Estimated by a model fitted to DFT

According to ML-DFT (r2SCAN), Ga_i migration in cuprite Cu2O (Pn-3m) (q=+3) has a migration barrier of 0.55 eV.
At the surrogate DFT (r2SCAN) level, vacancy-mediated In diffusion on the N sublattice in rock-salt TiN (Fm-3m) shows a migration barrier of 3.87 eV.
According to ML-predicted DFT (r2SCAN), Cr_i migration in zinc-blende BAs (F-43m) (q=+1) has a migration barrier of 1.98 eV.
At the surrogate DFT (r2SCAN) level, W migration by the interstitial mechanism in InP (F-43m) (zinc-blende, charge +6) shows a migration barrier of 2.61 eV.
According to ML-estimated DFT (r2SCAN), Ni_i migration in β-Ga2O3 (C2/m) (q=0) has a migration barrier of 0.36 eV.
At the ML-estimated hybrid DFT (HSE06) level, vacancy-mediated F diffusion on the O sublattice in anatase TiO2 (I41/amd) (q=+1) shows a migration barrier of 2.49 eV.
According to ML-predicted hybrid DFT (HSE06), Se migration by the interstitial mechanism in SiO2 (P3221) (α-quartz, charge -2) has a migration barrier of 0.59 eV.
At the ML-estimated DFT (r2SCAN) level, Cd_i migration in bulk 2H-WSe2 (P63/mmc) (q=0) shows a migration barrier of 1.2 eV.
At the estimated DFT (r2SCAN) level, B_i migration in monoclinic ZrO2 (P21/c) (q=+1) shows a migration barrier of 1.23 eV.
At the ML-DFT (r2SCAN) level, Zn_i migration in tetragonal SrTiO3 (I4/mcm) (q=0) shows a migration barrier of 1.14 eV.
According to estimated DFT (r2SCAN), Mn_i migration in wurtzite AlN (P63mc) (q=+3) has a migration barrier of 2.13 eV.
According to ML-predicted hybrid DFT (HSE06), As_i migration in diamond-cubic C (Fd-3m) (q=0) has a migration barrier of 4.22 eV.
According to surrogate DFT (r2SCAN), N migration by the interstitial mechanism in YOF (R-3m) (rhombohedral, charge -1) has a migration barrier of 1.77 eV.
According to ML-estimated DFT (r2SCAN), vacancy-mediated N diffusion on the Si sublattice in 3C-SiC (F-43m) (q=+2) has a migration barrier of 7.02 eV.
At the ML-estimated hybrid DFT (HSE06) level, O migration by the interstitial mechanism in GaAs (F-43m) (zinc-blende, charge -2) shows a migration barrier of 1.89 eV.
According to ML-predicted DFT (r2SCAN), Y_i migration in corundum Al2O3 (R-3c) (q=+1) has a migration barrier of 2.5 eV.